K2Sr5Si5P8 [Cmc21] | ML-r2SCAN meta-GGA | heat of formation: -0.83 eV/atom
SrMgSi2O6 [C2/c] | ML-r2SCAN+D4 | heat of formation: -3.22 eV/atom
tetragonal TlCuIr₄Pd₈ [P4/nmm] | ML-r2SCAN meta-GGA | heat of formation: -0.01 eV/atom
orthorhombic ScRhAl₂ [Cmcm] | ML-r2SCAN meta-GGA | heat of formation: -0.86 eV/atom
Li12MgZn12In4Ge16 [I-43m] | ML-r2SCAN meta-GGA | heat of formation: -0.14 eV/atom
monoclinic Ba₄Co₂Po₃Pd₄Au₃ [Pm] | ML-r2SCAN meta-GGA | heat of formation: -0.65 eV/atom
monoclinic Fr₂RuO₄ [P2₁/c] | ML-r2SCAN meta-GGA | heat of formation: -1.40 eV/atom
rhombohedral ScGaSn [R-3] | ML-r2SCAN meta-GGA | heat of formation: -0.46 eV/atom
triclinic KNa₄Ti₄O₁₀ [P-1] | ML-r2SCAN+U+rVV10 | heat of formation: -2.80 eV/atom
trigonal La₂CrRh₃As₄ [P-3] | ML-r2SCAN meta-GGA | heat of formation: -1.00 eV/atom
triclinic Tl₂Fe₂PbSBr₆ [P1] | ML-r2SCAN+rVV10 | heat of formation: -0.81 eV/atom
trigonal Hf₂In [P-3m1] | ML-r2SCAN meta-GGA | heat of formation: -0.16 eV/atom
trigonal ZnBe₁₃S₁₅ [P3m1] | ML-r2SCAN meta-GGA | heat of formation: -1.11 eV/atom
Ge5S2 [Cmmm] | ML-r2SCAN+rVV10 | heat of formation: -0.09 eV/atom
cubic Eu₂HgTl [Fm-3m] | ML-r2SCAN+rVV10 | heat of formation: -0.57 eV/atom
K2AgF3 [Immm] | ML-r2SCAN meta-GGA | heat of formation: -2.33 eV/atom
cubic CaPuF₆ [Fm-3m] | ML-r2SCAN meta-GGA | heat of formation: -3.91 eV/atom
monoclinic Tl₂(SeH)I [P2₁/m] | ML-r2SCAN+rVV10 | heat of formation: -0.40 eV/atom
MgNi2P4 [Fddd] | ML-r2SCAN meta-GGA | heat of formation: -0.41 eV/atom
tetragonal Ba₂Zn₃Al₄Ge [P-4m2] | ML-r2SCAN meta-GGA | heat of formation: -0.29 eV/atom
hexagonal Mg₂IrGa [P6₃/mmc] | ML-r2SCAN meta-GGA | heat of formation: -0.47 eV/atom
monoclinic Zn₁₁Ni₉Al₂O₂₂(OH)₂ [C2/m] | ML-HSE06 hybrid DFT | heat of formation: -1.59 eV/atom
orthorhombic Ag₈GeS₆ [Pmn2₁] | ML-r2SCAN meta-GGA | heat of formation: -0.22 eV/atom
triclinic Cs₃₆SnAg₁₇Sb₁₈ [P-1] | ML-r2SCAN meta-GGA | heat of formation: -0.49 eV/atom
tetragonal Sr₂GaNbO₆ [I4/m] | ML-r2SCAN meta-GGA | heat of formation: -2.99 eV/atom
orthorhombic CdAlSbSe [I2₁2₁2₁] | ML-r2SCAN meta-GGA | heat of formation: -0.50 eV/atom
SrIr2GaGe [P4/nmm] | ML-r2SCAN meta-GGA | heat of formation: -0.69 eV/atom
orthorhombic HfGeTe₄ [Cmc2₁] | ML-vdW-DF-cx | heat of formation: -0.46 eV/atom
hexagonal AlI₂ [P-6m2] | ML-r2SCAN+U+rVV10 | heat of formation: -0.59 eV/atom
K3Rh2I9 [R-3c] | ML-vdW-DF-cx | heat of formation: -0.72 eV/atom
Ba2HfSbO6 [I4/mmm] | ML-r2SCAN+U | heat of formation: -2.97 eV/atom
SrCoAgP [P4/nmm] | ML-r2SCAN meta-GGA | heat of formation: -0.61 eV/atom